These calculated values have been blurred a little, so none is exact

Calculations on Sn migration by the interstitial mechanism in HfSiO4 (I41/amd) (zircon-type, charge +4) with approximate DFT (r2SCAN) yield a migration energy along [0 0 1] of 1.8 eV.
With approximate hybrid DFT (HSE06), we obtain for Zr diffusing interstitially in corundum Al2O3 (4+ charge state) (remark: 2 of the search's elastic bands or relaxations gave no result, which could hide a lower path) a migration barrier for 3D diffusion of 4.44 eV.